Be15 Mn9 Nb8 Ta4 (space group I4mm) by ML-r2SCAN+D4 -> bulk modulus 153 GPa
As2 O1 Sr4 (space group I4/mmm), substitutional dysprosium on the strontium site (Dy(Sr)) by ML-HSE06 hybrid DFT (remark: further charges may be stable; 4f levels left out) -> transition level above valence band (+1/0) 1.87 eV
CuTe₂I (2L) by ML-r2SCAN+rVV10 (remark: this method failed a lab check) -> work of separation 0.301 J/m²
Li1 Te1 Tl1 (space group Pnma), tellurium-on-thallium antisite defect (Te(Tl)), growth conditions giving the lowest defect formation energy by ML-r2SCAN+rVV10 with HSE06 band edges (remark: further charges may be stable) -> formation energy with Fermi level in mid gap 1.16 eV
HfNbSe₄ (2L) by ML-r2SCAN+rVV10 (remark: this method failed a lab check) -> work of separation 0.337 J/m²
film of hexagonal Hf₅Ge₃(0001) on tetragonal selenium dioxide (100) by ML-r2SCAN+rVV10 (remark: this method failed a lab check) -> work of separation 5.74 J/m²
Al6 As3 P1 Se8 Si1 Zn3 (space group I4̄2m) by ML-r2SCAN meta-GGA -> mean lattice thermal conductivity with one isotope of each element at 300 K by the Boltzmann equation in r2SCAN 13.6 W/(m K)
Ca1 Cd1 Cl4 (space group P2/m) by ML-r2SCAN+rVV10 -> bulk modulus 20.8 GPa
Ca2 P2 S6 (space group P2₁/c), substitutional fluorine on the sulfur site (F(S)) by ML-HSE06 hybrid DFT (remark: further charges may be stable) -> transition level above valence band (+1/0) 1.90 eV
HgH₁₉C₁₉N₇O₄ (space group P2₁/c) by ML-r2SCAN+rVV10 -> electron effective mass 5.4 m_e
Co12 In7 Zn15 (space group I4₁/amd) by ML-r2SCAN meta-GGA -> bulk modulus 108 GPa
LiIn2TaN4 (space group P1) by ML-r2SCAN meta-GGA -> static dielectric constant 11.1
P63/mmc Mg(0001) on P21/m V2O5(001) by ML-r2SCAN+rVV10 with HSE06 band edges (remark: this method failed a lab check) -> electron barrier 0.17 eV
TbCr4Fe8 (space group I4/mmm), Tb and Fe on each other's sites, charge: 0 by ML-r2SCAN meta-GGA -> energy to exchange two nearby atoms 2.17 eV
film of orthorhombic ScAlN₂(010) [wurtzite (10-10)] on monoclinic Bi₂In₄S₉(001), fit 2 by ML-r2SCAN+rVV10 (remark: this method failed a lab check) -> work of separation 1.45 J/m²
solid solution of iron in platinum at a temperature of 700 K by ML-r2SCAN meta-GGA -> free energy of segregation to grain boundaries 0.09 eV